Estimates, from a fitted model

Columns: ML-estimated bandgap [electron volts]; ML-estimated Debye temperature [kelvins]
Cs3AsW3O13 3.47, 251
Hf0.05Ti0.95S2 0.79, 323
NaBi2AuS5 1.12, 173
CsTi1.4W0.6O6 (Fd-3m, no. 227) 3.14, 354
Ba2NaCu3Te0.1S4.9 0.48, 256
FI 2.18, 138
NdTiAgO4 3.07, 386
Gd2Se3O12 5.02, 298
RbSiAsS4 2.70, 201
Tl3Sb3Pt4Se4S6 1.21, 159
Sc0.67Gd1.33Se3 1.09, 243
Cu7GeS5O 1.43, 291
Eu0.85Gd0.15O (Fm-3m, no. 225) 0.92, 343
LaKSe4 1.76, 205
AgAuO2 1.52, 194
Pr2Co2Se2O3 1.39, 277
K2Al2CdSn2S9 2.85, 224
Eu2GeO4 2.32, 332
SrH2Se1.8O0.2 3.24, 194
Li0.25Zn0.8Ge1.2Ga0.75N3 3.17, 590
Sr4InAgSe6 2.21, 217
Cu0.75Li0.02Ag0.18InTe2 0.95, 186
Co6NaTe9ClO28 2.99, 328
CeS1.3Te0.7 1.16, 249
Cs2Ge(AsSe3)2 1.67, 141
SrHgP2O7 4.25, 326
BaNdIO2 4.36, 220
Ba9Ga2O12 3.79, 287
Ti4La2Ca2MoO16 3.22, 487
Cu2Zn0.8Cd0.2SnS4 1.47, 299
Ba3In2(VO4)4 2.74, 332
AgGa5S8 2.89, 287